These calculated values have been blurred a little, so none is exact.

Going by approximate hybrid DFT (HSE06), the highest TS energy among impurity hops for diffusion of O-site F via O vacancies in α-quartz GeO$_{2}$ (P3$_{1}$21, +3 charge state) (remark: The guest and the vacancy have formal charges of one sign, so they may repel, and be kept together only by the definition; In r2SCAN a form with the empty site further from the guest, or the host further rearranged, lies up to 0.2 eV below the lowest compact form) should be about 2.32 eV.
For GaAs0.375Sb0.625/In0.6875Al0.125Ga0.1875As on InP(001), we find the approximate HSE06 + SOC conduction band offset E$_{c}$(In$_{0.6875}$Al$_{0.125}$Ga$_{0.1875}$As) − E$_{c}$(GaAs$_{0.375}$Sb$_{0.625}$) to be -0.43 eV.
If you need the (2+/0) charge transition level above the VBM for Ta on Zr's site next to interstitial H in monoclinic ZrO2 (P21/c), approximate DFT (r2SCAN) gives about 2.9 eV.
System: Cu hopping between interstitial positions in wurtzite BeO (P6$_{3}$mc, +1 charge state); functional: approximate DFT (r2SCAN); upper bound to the energy barrier for migration in three dimensions: 0.8 eV.
With exchange and correlation described by approximate hybrid DFT (HSE06), the E$_{bind}$ (neutral defects, positive if bound) for Hf on Al's site next to a vacancy of Al in wurtzite AlN (P63mc) (remark: v_Al can rearrange into a lower defect) is about 4.2 eV.
For a complex of a H interstitial defect and a Ta atom occupying a W lattice site in tungstenite (WS$_{2}$) (P6$_{3}$/mmc), the E$_{bind}$ (p-type limit, E$_{F}$ = E$_{v}$, positive if bound) expected from approximate hybrid DFT (HSE06) is 0.99 eV.
Here the hole Schottky barrier for Co$_{2}$Si on a β-Ga$_{2}$O$_{3}$(010) substrate (remark: this method failed its lab check) is given by approximate r²SCAN with HSE06 band edges as 3.28 eV.
Approximate r²SCAN+rVV10 with HSE06 band edges | 1L-WSSe (S side down) in contact with Ag(110) (remark: this method failed a lab check: a barrier's change between two contacts, against spectra) | hole Schottky barrier | about 1.68 eV
For the interface of InSb$_{0.875}$As$_{0.125}$ with Al$_{0.0625}$In$_{0.9375}$Sb, coherently strained to (001)-oriented In$_{0.9375}$Al$_{0.0625}$Sb (remark: a layer has next to no gap), we find the approximate HSE06 + SOC valence band offset E$_{v}$(InAs$_{0.125}$Sb$_{0.875}$) − E$_{v}$(In$_{0.9375}$Al$_{0.0625}$Sb) to be -0.13 eV.
Approximate DFT (r2SCAN) predicts the vacancy formation energy (VFE) for diffusion of Mo-site Zn via Mo vacancies in bcc Mo (Im$\bar{3}$m) to be 3.10 eV.
If you need the conduction band offset E$_{c}$(Zn$_{0.125}$Mg$_{0.875}$Se) − E$_{c}$(CdS$_{0.875}$Se$_{0.125}$) for CdS0.875Se0.125/Zn0.125Mg0.875Se on InP(001), approximate HSE06 + SOC gives about 1.05 eV.
This section concerns an In-vacancy complex in diamond cubic Si, whose (-/2-) charge transition level below the CBM in approximate hybrid DFT (HSE06) is 0.03 eV.
For the segregation energy E$_{seg}$ from the GaAs interior of F_i at the In$_{0.25}$Ga$_{0.75}$As/GaAs(001) heterointerface (impurity sheet density 1.56×10¹⁴ cm⁻²), approximate DFT (r2SCAN) yields -0.3 eV.
[approximate hybrid DFT (HSE06)] The (0/-) charge transition level below the CBM for a complex of an O vacancy and a Sr atom occupying a La lattice site in hexagonal La$_{2}$O$_{3}$ is about 1.02 eV.
The approximate DFT (r2SCAN) functional places the upper bound to the energy barrier for migration in three dimensions for diffusion of Ta-site Cu via Ta vacancies in WC-type TaN (P$\bar{6}$m2) (remark: 2 of the search's elastic bands or relaxations gave no result, which could hide a lower path) at about 4.75 eV.
Modelling a complex of antisite Si on the Hf sublattice and a La atom occupying a Hf lattice site in zircon-type HfSiO$_{4}$ with approximate PBE0, one finds that the acceptor ionization energy (0/-) is 1.28 eV.
